Neural-network predictions (not first-principles results).

orthorhombic CsCoScSe₃ [Cmcm, No. 63]
functional: ML-DFT-HSE06
estimated minimum vertical gap between the valence and conduction bands: 2.12 eV